Machine-learning estimates, not calculations

When vacancy-mediated Cr_Si (V_Si partner) in charge state +3 in SiC (3C) is calculated with ML-predicted r2SCAN, the kinetic barrier to long-range diffusion is 5.29 eV.